Compound	Space group	System	Method	Defect formation enthalpy ΔHf [eV]
triclinic Li4Ta2O7	P-1, No. 2	neutral V_O defect, under oxygen-rich conditions	ML-r²SCAN	6.45